Learned estimates of DFT results for possibly hypothetical materials (not simulated directly)

Ca3GaN3 (P63/m), interstitial H
functional: ML-DD-RSH-CAM
remark: further charges may be stable
ε(+1/0) − E_v: 2.0 eV

scandium gallium germanide (Sc3Ga2Ge3) (Cmcm), (114) facet
functional: ML-r²SCAN
surface energy: 0.9 J/m²

HfTaO3N (P21)
functional: ML-r²SCAN+U
ΔE_f: -3.0 eV per atom

Rb2PuPaSb2O12 (Pnma)
functional: ML-HSE
estimated band gap: 3.0 eV